{"compound": "amorphous B:H (25 at.% H, 1.766 g/cc)", "method": "ML-r²SCAN+rVV10", "remark": "a learned potential made the glass", "formation energy [eV atom⁻¹]": 0.1}
{"compound": "SnS2", "space_group": "P-3m1, No. 164", "system": "Ir_Sn center", "method": "ML-DFT-HSE06", "remark": "further charges may be stable", "charge-state transition level (0/-) referenced to the VBM [eV]": 1.6}
{"compound": "Zr", "space_group": "P63/mmc, No. 194", "system": "dilute solid solution of ruthenium", "method": "ML-DFT-r2SCAN", "heat of solution with respect to the pure elemental solute [eV]": 0.4}
{"compound": "amorphous SiAlScON (24.5 at.% Si, 9 at.% Al, 2.5 at.% Sc, 59.5 at.% O and 4.5 at.% N)", "method": "ML-DFT-r2SCAN", "remark": "a learned potential made the glass", "formation energy [eV atom⁻¹]": -2.8}